These calculated values have been blurred a little, so none is exact.

For the (Zr_Ga + C_O) complex in beta-Ga2O3 (C2/m), approximate r²SCAN gives the E_b (positive means attraction) for C_O (q = 0) + Zr_Ga (q = +1) → (C_O-Zr_Ga) (q = +1) as about -0.02 eV.
Q: What is the approximate HSE E_b (positive means attraction) for Fermi level at the conduction band minimum for the (Cu_i + Sn_Si) complex in diamond cubic Si (Fd-3m)? A: 0.46 eV.
The E_b (positive means attraction) for neutral defects for the (Y_Al + Ti_Al) complex in α-Al2O3, according to approximate HSE, is about 0.17 eV.
If you need the E_CBM - E(1+/0) for F on O's site next to a vacancy of O in cubic Y2O3 (Ia-3), approximate HSE gives about 0.97 eV.
For reference, the approximate r²SCAN E_seg (relative to bulk GaN) for Se incorporated on the N sublattice at the AlN-on-GaN(0001) interface (areal density 2.85 × 10¹⁴ cm⁻²) is about -0.04 eV.
For a system consisting of LaSeF (10-10) (P63/mmc) on KNdS2 (10-14) (R-3m) (remark: 4f levels left out), the approximate r2SCAN+rVV10 with HSE06 band edges conduction band offset (film relative to the substrate) is -0.3 eV.
For Si in the Ag matrix (T = 550 K), we find the approximate r²SCAN most negative segregation energy to be -0.70 eV.
For a system consisting of Ge incorporated on Ga or In sites at the In0.5Ga0.5As/InP(001) heterojunction interface (areal density 1.43 × 10¹⁴ cm⁻²), the approximate HSE substitutional impurity energy on the indium site in the second atomic plane of In0.5Ga0.5As, referenced to the principal interface site is about 0.0 eV.
Approximate HSE E_b (positive means attraction) for neutral defects for F on O's site next to Y on Hf's site in monoclinic HfO2 (P21/c): about 5.72 eV.
